Estimates, from a fitted model

For each compound: ML-estimated energy of formation [eV per atom]; ML-estimated θ_D [K]; ML-estimated polycrystalline Young's modulus [GPa]
K5Al3F14, -3.60 352 45.2
Mg2LiSrF7, -3.84 464 92
Be3LuI9, -0.92 120 17.4
P4S10, -0.24 210 21.1
NbI3O, -1.13 139 27.9
HfAl2.6Zn0.4, -0.42 435 188
RhLa3O6, -3.08 368 138
Er2NaH7, -0.53 415 95
Zn3Ce2Rb2Te7, -1.18 149 28.7
triclinic K4SeO5 (space group P-1, No. 2), -1.66 296 41.5
Na6Tl3Ag5S7, -0.67 191 36.8
HfAl1.89Cd1.11, -0.33 354 161
MoBr5, -0.57 126 16.7
CI2, 0.46 119 17.3
Sb3Pb4IF16, -2.27 187 38.5
HfGa1.49Zn1.51, -0.44 339 169